Approximate values from a learned model

We ran ML-r2SCAN+rVV10 on a PbZrO3 (011)/WSe2 (0001) junction (remark: this method failed a lab check) and found that its work of separation is 0.32 J/m².
We ran ML-r2SCAN+rVV10 on a RbHoS2 (0001)/BeS (100) junction (remark: this method failed a lab check) and found that its work of separation is 0.18 J/m².
We ran ML-r2SCAN+rVV10 on a MnAl (201)/CaCl2 (010) junction, coincidence cell 3 (remark: this method failed a lab check) and found that its work of separation is 0.47 J/m².
When a Li2Te (110)/Te (10-10) junction is calculated with ML-r2SCAN+rVV10 (remark: this method failed a lab check), the work of separation is 0.29 J/m².